# Surrogate-model predictions for materials that may not exist

Crystal; Space group; Theory; Largest atomic moment [μB]
CaEu3Zn2O6; No. 5; ML-r2SCAN meta-GGA; 6.7
TiIrO4; No. 74; ML-r2SCAN meta-GGA; 0.293
Hf24FeP15; No. 44; ML-r2SCAN meta-GGA; 1.97
Ni3Si; No. 225; ML-r2SCAN meta-GGA; 0.269
HfMn3Te9; No. 11; ML-r²SCAN+rVV10; 4.1
Mg15CoMn32; No. 8; ML-r2SCAN meta-GGA; 3.85
Ba2YCoO5; No. 14; ML-r2SCAN meta-GGA; 2.67
MnSbSn; No. 161; ML-r2SCAN meta-GGA; 4.0
YCo10Si2; No. 71; ML-r2SCAN meta-GGA; 1.92
Sc4MnPt5; No. 71; ML-r2SCAN meta-GGA; 4.2
Ni2Pd3; C2/c; ML-r2SCAN meta-GGA; 1.04
Ti8MnAs3In4; No. 123; ML-r2SCAN meta-GGA; 3.34